Crystal	Symmetry	System	Method	Remark	Result
SnTa3(PO4)6	#139	-	ML-DFT (r2SCAN)	-	shear modulus 48 GPa
Ca3Mg2Rh5S6O9	#55	-	ML-DFT (r2SCAN)	-	estimated band gap 0.0 eV
1L-GaS supported on As(0001)	-	-	ML-r2SCAN+rVV10	-	unrelaxed work of separation 0.2 J/m²
AlCrO3	#161	-	ML-DFT (r2SCAN)	without LO-TO splitting	highest zone-center phonon frequency 744 cm-1
BiGaIr2S6	P21/m	Pb on Bi's site	ML-r2SCAN with HSE06 band edges	further charges may be stable	transition level above valence band (0/-1) 0.0 eV
(010)-oriented NiRh2Te2 surface	#72	-	ML-DFT (r2SCAN)	-	work function 4.5 eV
CsGa2F6	Fd-3m	-	ML-r2SCAN, quasi-harmonic to first order	-	mean linear thermal expansion at 300 K by r2SCAN 21 10⁻⁶/K
rhombohedral Bi2Te2Se(0001) with a rhombohedral KErS2(10-11) overlayer	-	-	ML-r2SCAN+rVV10 with HSE06 band edges	4f levels left out	valence offset (film less substrate) -0.3 eV
CuZnTaO4	#63	point defect v_Cu	ML-r2SCAN with HSE06 band edges	further charges may be stable	transition level above valence band (0/-1) 0.6 eV
Rb2YReN4	Pc	Rb on Y's site	ML-r2SCAN with HSE06 band edges	further charges may be stable	transition level above valence band (+1/0) 0.8 eV
Na3AlGa2Te6	#122	-	ML-hybrid DFT (HSE06)	-	electronic permittivity 6.1
SrPbLa8Si6O26	#143	-	ML-DFT (r2SCAN)	-	bulk modulus 117 GPa
TlUWO6	#74	-	ML-r2SCAN+U+rVV10	without LO-TO splitting	highest zone-center phonon frequency 908 cm-1
AlGaN (43.75% Al)–In0.125Al0.75Ga0.125N heterointerface on a (0001) Al0.0625Ga0.9375N substrate	-	-	ML-HSE06 + SOC	this method failed a lab check	hole barrier from the first layer into the second 0.1 eV
Pt9InGa2	P4/mmm	-	ML-DFT (r2SCAN)	-	bulk modulus 233 GPa
sillenite Bi12GeO20	-	point defect Mg_i	an ML model of the study of a defect (r2SCAN, against HSE06's band edges)	further charges may be stable	defect's formation energy in mid-gap, under the growth that favours it 1.7 eV
CaLaFeTiO6	#7	at 300 K	ML-r2SCAN+U	-	isotopically pure lattice thermal conductivity 3 W/(m K)
(011)-oriented Ni2TaO4 surface	#74	-	ML-DFT (r2SCAN)	-	surface energy 1.1 J/m2
InAlAs (62.5% In)–In0.1875Al0.8125As0.625Sb0.375 heterointerface on a (001) GaAs substrate	-	-	ML-HSE06 + SOC	this method failed a lab check	electron barrier from the first layer into the second 0.2 eV
orthorhombic Ta3N5(001) with an orthorhombic LaBO3(100) overlayer	-	-	ML-r2SCAN+rVV10 with HSE06 band edges	-	valence offset (film less substrate) -2.2 eV
P4/nmm BaHI(001) on F-43m BN(110)	-	-	ML-r2SCAN+rVV10 with HSE06 band edges	-	valence offset (film less substrate) 1.8 eV
RaSc2O4	#62	point defect O_i	ML-hybrid DFT (HSE06)	further charges may be stable	transition level above valence band (+1/0) 0.5 eV
hexagonal TaB2(0001)/monoclinic ZrSe3(001) stack	-	-	ML-r2SCAN+rVV10 with HSE06 band edges	this method failed a lab check	electron barrier 0.0 eV
MnGeO3	Pnna	-	ML-r2SCAN+rVV10	-	mean lattice thermal conductivity with one isotope of each element at 300 K by the Boltzmann equation in r2SCAN 5 W/(m K)